Neural-network predictions for real and hypothetical materials (not calculations).

Compound; Symmetry; System; Method; Electron affinity χ [eV]
InAl3N4; Pm; (011) surface, from the bulk band edges; ML-HSE; 2.4
Gd2SO6; Amm2; (100) surface, from the bulk band edges; ML-r²SCAN; 1.9
cubic Na2PtI6; Fm-3m; (111) surface plane, from the bulk band edges; ML-HSE; 5.3
monoclinic Mg5CdPo6; C2/m; (11-1) surface plane, from the bulk band edges; ML-HSE; 4.1
trigonal CoPdTeO6; P-31c; (0001) surface plane, from the bulk band edges; ML-HSE; 5.3
orthorhombic FeSbO4; Cmmm; (010) surface plane, from the bulk band edges; ML-r²SCAN+U; 5.8
orthorhombic Y2CaS4; Pnma; (001) surface plane, from the bulk band edges; ML-r²SCAN; 4.0
orthorhombic Ca2ZnP2; Cmc2_1; (001) surface plane, from the bulk band edges; ML-r²SCAN+rVV10; 2.4